# Values estimated by a neural network for known or invented materials (not calculations)

Q: What does ML-r2SCAN+rVV10 give for the interface between tin(100) and diniobium carbide (01−11) (anti-CdI2 type) (remark: this method failed a lab check)?
A: The W_sep is 2.36 J m-2.

Task: estimate the ML-r2SCAN meta-GGA result for a neutral V_O center in NbRhO4 (P-421m) (O-rich conditions).
Answer: E_form 3.70 eV

Q: What does ML-r2SCAN meta-GGA give for the (0 0 1) facet of Al4Ni3Co (P4/mmm)?
A: The workfunction is 4.41 eV.

Task: estimate the ML-r2SCAN with HSE06 band edges result for an O_Zn center in BeZnO2 (I-42d) (remark: further charges may be stable).
Answer: (0/+1) charge transition level above the VBM 1.28 eV

Task: estimate the ML-r2SCAN meta-GGA result for the (0 1 3) facet of Rh4Pt10NiZr (Fmmm).
Answer: specific surface energy 1.94 J m-2

Q: What does ML-r2SCAN meta-GGA give for Sc2Ir6C (Fm-3m)?
A: The bulk elastic modulus is 280 GPa.

Q: What does ML-r2SCAN meta-GGA give for Zn5PdCo2 (I4/mmm)?
A: The ΔHf is -0.16 eV/atom.

Q: What does ML-r2SCAN meta-GGA give for Ti2Li2O5 (Ccc2)?
A: The average LTC at room temperature excluding isotope scattering, from r2SCAN Boltzmann transport calculations is 5.6 W/m·K.

Q: What does ML-HSE06 hybrid DFT give for C38H30I2O2P2Ru (P-1)?
A: The estimated electronic band gap is 3.45 eV.

Q: What does ML-r2SCAN with HSE06 band edges give for MgEr on SiGe(001) (remark: this method failed a lab check; 4f levels left out)?
A: The n-type Schottky barrier is 0.29 eV.

Task: estimate the ML-HSE06 hybrid DFT result for TiSnO2F4 (Cmme).
Answer: estimated electronic band gap 4.56 eV

Q: What does ML-r2SCAN meta-GGA give for Zn2Ag2GeSiTe6 (P21) (remark: without LO-TO splitting)?
A: The highest phonon wavenumber at q = 0 (without LO–TO splitting) is 352 cm-1.

Task: estimate the ML-r2SCAN+rVV10 with HSE06 band edges result for an yttrium niobate (22-1)/barium zinc oxysulfide (010) stack.
Answer: valence band offset of the film with respect to the substrate -1.70 eV

Task: estimate the ML-r2SCAN+rVV10 result for the (1 0 2) facet of Nb2Ag2K (I4/mmm).
Answer: workfunction 3.15 eV

Task: estimate the ML-r2SCAN with HSE06 band edges result for N on Sr's site in SrCa2N2 (P-3m1) (remark: further charges may be stable).
Answer: acceptor ionization energy (−1/0) 1.23 eV

Task: estimate the ML-r2SCAN meta-GGA result for AlGa2Sc8 (Immm).
Answer: plasma frequency 1.88 eV